These calculated values have been blurred a little, so none is exact

Calculations on La in place of one Hf atom paired with a H atom at an interstitial site in monoclinic HfO2 with approximate HSE06 yield an energy gain upon La_Hf(0) + H_i(+1) → La_Hf–H_i(+1) of 0.12 eV.
Calculations on interstitial H next to Y on the Al sublattice in alpha-Al2O3 [R-3c] with approximate HSE06 yield a +1/-1 thermodynamic level below the CBM of 2.31 eV.